crystal; symmetry; case; functional; result
InMg3N3; P6_3/m; 300 K; ML-r²SCAN; isotope-pure lattice thermal conductivity (LTC) 7.4 W/(m·K)
Cu2LiAsS4; I-42m; -; ML-r²SCAN; isotope-pure κph at T = 300 K, averaged over directions (BTE, r2SCAN) 5.0 W/(m·K)
Cr2BaK2O8; R-3m; 300 K; ML-r²SCAN; isotope-pure lattice thermal conductivity (LTC) 0.79 W/(m·K)
K2Li2LaSe4; C2/m; at 300 K; ML-r2SCAN+rVV10; isotope-pure lattice thermal conductivity (LTC) 1.56 W/(m·K)
AgNiCrF6; P-31c; at 300 K; ML-r2SCAN+U; isotope-pure lattice thermal conductivity (LTC) 2.06 W/(m·K)
calcium thiogallate; Cccm; 300 K; ML-r²SCAN; isotope-pure lattice thermal conductivity (LTC) 3.06 W/(m·K)
Al3Se3I2Cl2; P42nm; at 300 K; ML-r2SCAN+rVV10; isotope-pure lattice thermal conductivity (LTC) 0.96 W/(m·K)
ScLaS3; Pnma; 300 K; ML-r2SCAN+rVV10; isotope-pure lattice thermal conductivity (LTC) 2.65 W/(m·K)
AlInTe2; I4/mcm; 300 K; ML-r²SCAN; isotope-pure lattice thermal conductivity (LTC) 1.20 W/(m·K)
Li2VO6As; Pna2_1; 300 K; ML-r²SCAN; isotope-pure lattice thermal conductivity (LTC) 1.94 W/(m·K)
Ga3InAl8N12; P-3m1; -; ML-r2SCAN+rVV10; isotope-pure κph at T = 300 K, averaged over directions (BTE, r2SCAN) 86 W/(m·K)
Ca2SiO4; P21/c; at 300 K; ML-r²SCAN; isotope-pure lattice thermal conductivity (LTC) 2.72 W/(m·K)
BiPbSbO6; P-31c; -; ML-r²SCAN; isotope-pure κph at T = 300 K, averaged over directions (BTE, r2SCAN) 3.9 W/(m·K)
NiTiGe; F-43m; 300 K; ML-r²SCAN; isotope-pure lattice thermal conductivity (LTC) 30.9 W/(m·K)
CdCu2SiTe2Se2; P1; temperature: 300; ML-r²SCAN; isotope-pure κph at T = 300 K, averaged over directions (BTE, r2SCAN) 3.5 W/(m·K)
CrAsS; Pca2_1; 300 K; ML-r²SCAN; isotope-pure lattice thermal conductivity (LTC) 20.7 W/(m·K)
CrNpSe3; R-3; at 300 K; ML-r2SCAN+rVV10; isotope-pure lattice thermal conductivity (LTC) 3.7 W/(m·K)
InPtTiLi; F-43m; temperature: 300; ML-r²SCAN; isotope-pure κph at T = 300 K, averaged over directions (BTE, r2SCAN) 7.7 W/(m·K)
silver gallium sulfide; P2_1/c; -; ML-r2SCAN+rVV10; isotope-pure κph at T = 300 K, averaged over directions (BTE, r2SCAN) 0.73 W/(m·K)
MoUO5; Pcca; 300 K; ML-r2SCAN+U; isotope-pure lattice thermal conductivity (LTC) 6.9 W/(m·K)
barium tungstate-II; -; 300 K; ML-r²SCAN; isotope-pure lattice thermal conductivity (LTC) 1.21 W/(m·K)
NiSiB2O6; R-3; 300 K; ML-r2SCAN+U; isotope-pure lattice thermal conductivity (LTC) 26.5 W/(m·K)
Rb3GeAs5Se13; Pbca; 300 K; ML-r2SCAN+rVV10; isotope-pure lattice thermal conductivity (LTC) 0.319 W/(m·K)
Mg2PbSiAs4; I-4; -; ML-r2SCAN+rVV10; isotope-pure κph at T = 300 K, averaged over directions (BTE, r2SCAN) 8.5 W/(m·K)